Formula & Symmetry & System & Theory & Result \\
\hline
PdGe$_{2}$O$_{6}$ & C2/c & - & ML-HSE06 hybrid DFT & optical anisotropy Δn 0.262 \\
ordered Na$_{0.5}$K$_{0.5}$LiTe & C2 & - & ML-r2SCAN+rVV10 shifted to the HSE06 gap & birefringence Δn at 589 nm 0.0147 \\
C$_{8}$H$_{10}$Br$_{3}$NO$_{8}$Pb & P-1 & - & ML-r2SCAN+rVV10 shifted to the HSE06 gap & limiting efficiency of a 0.5-micrometre-thick solar cell based on the direct absorption spectrum 0.1 % \\
Bi$_{2}$Zr$_{5}$O$_{13}$ & P2$_{1}$/c & - & ML-DD-r2SCANH with spin-orbit coupling & DD-r2SCANH minimum direct gap minus fundamental gap 0.046 eV \\
SrTm$_{2}$ZnO$_{5}$ & Pnma & evaluated at temperature T = 300 K & ML-r2SCAN meta-GGA & median heat-carrier MFP 39 nm \\
Ag2B10H7C6N15 & Pna21 & - & ML-r2SCAN+rVV10 & energy separation to the next conduction band 0.01 eV \\
Nb$_{3}$IrAu$_{3}$Sn$_{2}$ & P-62m & - & ML-r2SCAN meta-GGA & imaginary part of the interband dielectric function at 1.25 eV 26.8 \\
ScIr2Pd3 & Fddd & - & ML-r2SCAN meta-GGA & CIELAB lightness L* 83.2 \\